monoclinic La3ScNi4 intermetallic (space group Pm); ML-r2SCAN; shear modulus: 15.7 GPa
cubic C8Co3Ga6Ta9Y3 (space group Fd-3m); ML-r2SCAN; shear modulus: 129 GPa